Q: What does ML-r2SCAN+D3 give for Ge29Si18Te53 glass (at.%) (remark: a learned potential made the glass)?
A: The predicted electronic band gap ignoring tail states is 1.10 eV.

Q: What does ML-DFT (r2SCAN) give for Fe56W38B6 glass (at.%) (remark: a learned potential made the glass)?
A: The density (d) is 12.96 g/cm³.

Task: estimate the ML-r2SCAN with HSE06's shift result for (Y2O3)0.37(ZrO2)0.63 glass (remark: a learned potential made the glass; this method failed a lab check).
Answer: predicted optical band gap E_g from the Tauc plot 5.25 eV

Q: What does ML-r2SCAN+rVV10 give for triclinic CdAg2SiSeO3 (P-1)?
A: The static k value is 10.9.